A fitted model's guesses for materials that may not exist (not simulated directly):

[ML-DFT (r2SCAN)] Y₃ScCu₆SiHg₄O₁₈ [Fmmm]: estimated E_gap = 0.71 eV
[ML-r²SCAN+rVV10] amorphous arsenic-tellurium-selenium-sulfur (40 at.% As, 24 at.% Te, 14 at.% Se and 22 at.% S) (remark: a learned potential made the glass): ΔEf = 0.02 eV atom⁻¹